Neural-network predictions for materials that may not exist.

RbFrS4 (I-42d)
functional: ML-r²SCAN+rVV10
estimated VBM–CBM gap: 2.15 eV